Within ML-r2SCAN with HSE06's shift, amorphous B₀.₅₂Al₀.₄₈O₀.₉₄₇N₀.₃₆₈ (remark: a learned potential made the glass; this method failed a lab check) is found to have a predicted band gap energy by the Tauc method of 5.4 eV.
Within ML-DFT (r2SCAN), trigonal Mo₂Rh₂Pt (space group P3̄m1, No. 164) is found to have a G-modulus of 118 GPa.
Within ML-r2SCAN with HSE06 band edges, a substitutional scandium impurity at the zinc site (Sc_Zn) in trigonal zinc sulfide (ZnS) (space group P3m1, No. 156) (at the allowed chemical potentials that minimize its formation energy) (remark: further charges may be stable) is found to have an energy of defect formation with the Fermi level at the gap centre of 0.6 eV.
Within ML-DFT (r2SCAN), the (110) facet of cubic Mg₃Cu₃Si₈ (space group F4̄3m, No. 216) is found to have a surface energy γ of 0.9 J/m^2.
Within ML-DFT (r2SCAN), the Sc₅Pb₃/AlGaSb₂(001) metal-semiconductor junction is found to have an interface energy per unit area of -0.3 J/m^2.
Sn on Bi's site in BiCuPtS3 (space group P212121) (in the growth that favours it most) was studied in ML-r2SCAN with HSE06 band edges (remark: further charges may be stable), where its energy of defect formation with the Fermi level at the gap centre equals 0.4 eV.
Sc and Fe on each other's sites in Sc6Fe2Si (space group Immm) (charge: 0) was studied in ML-DFT (r2SCAN), where its E_f (close antisite pair) equals 1.8 eV.
trigonal Zr₉Nb₂Zn₆Pt₃ (space group P3̄m1, No. 164) was studied in ML-r2SCAN, quasi-harmonic to first order, where its mean linear thermal expansion coefficient at 300 K from r2SCAN equals 9 10⁻⁶/K.
The (11-20) surface of Tl3AlSb2Te2Se4 (space group P3m1) was studied in ML-DFT (r2SCAN), where its surface energy γ equals 0.2 J/m^2.
Interstitial F in Sm3GaS6 (space group Cmc21) was studied in an ML model of the study of a defect (r2SCAN, against HSE06's band edges) (remark: further charges may be stable), where its defect formation energy E_f (E_F at midgap, most favorable chemical potentials) equals 1.1 eV.
the ruthenium(0001)/1L-MoS₂ contact was studied in ML-r2SCAN+rVV10 with HSE06 band edges (remark: this method failed a lab check), where its electron Schottky barrier equals 0.7 eV.
rhombohedral silver aluminate (AgAlO₂) (space group R3̄m, No. 166) was studied in ML-DFT (r2SCAN), where its high-frequency dielectric constant equals 5.4.
Within ML-DFT (r2SCAN), a stack with a mixed oxide of tin (75%) and aluminum (25%) between amorphous SiO₂ and amorphous HfO₂ (remark: a learned potential made the glass; this method failed a lab check; the HfO2 is largely crystalline) is found to have a ΔV_th of 0.02 V.
the ruthenium aluminide (110)/1L-MoSSe (S side down) contact was studied in ML-r2SCAN+rVV10 with HSE06 band edges (remark: this method failed a lab check), where its electron Schottky barrier equals 0.7 eV.
Rh and V on each other's sites in Rh2VGa (space group Fm-3m) (charge: 0) was studied in ML-DFT (r2SCAN), where its E_f (close antisite pair) equals 0.8 eV.
Within ML-DFT (r2SCAN), the (010) facet of triclinic Al₂₇As₂₅N₂ (space group P1, No. 1) is found to have a surface energy γ of 0.8 J/m^2.
Within ML-r2SCAN with HSE06 band edges, Al on Zr's site in ZnZrN2 (space group P3m1) (remark: further charges may be stable) is found to have a (0/-) CTL above the VBM of 0.1 eV.
Within ML-DFT (r2SCAN), orthorhombic Sr₃Ga₄Sn₄ (space group Immm, No. 71) is found to have a predicted band gap E_g of 0.0 eV.
Oxygen diffusion via vacancies in tetragonal ordered Mg₀.₈₇₅Zn₀.₁₂₅O (space group P4/mmm, No. 123) (ion charge: -2, path: the easiest) was studied in ML-HSE06 on a learned potential's paths, where its migration barrier equals 2.1 eV.
Within ML-r2SCAN+rVV10, bilayer Ca3Cu2S4I2 (remark: this method failed a lab check) is found to have a work of separation of 0.28 J/m^2.
Within ML-hybrid DFT (HSE06), Cl on S's site in SrS (space group Fm-3m) (remark: further charges may be stable) is found to have a (0/-) CTL above the VBM of 3.9 eV.
Within ML-r2SCAN with HSE06's shift, amorphous 56Bi₂O₃-44Sc₂O₃ (mol%) (remark: a learned potential made the glass; this method failed a lab check) is found to have a predicted band gap energy by the Tauc method of 3.4 eV.
cubic Ba₂MoMnO₆ (space group Fm3̄m, No. 225) was studied in ML-DFT (r2SCAN), where its predicted band gap E_g equals 1.0 eV.
amorphous 79.8ZnO-16.6HfO₂-3.6In₂O₃ (mol%) was studied in ML-DFT (r2SCAN) (remark: a learned potential made the glass), where its static relative permittivity equals 15.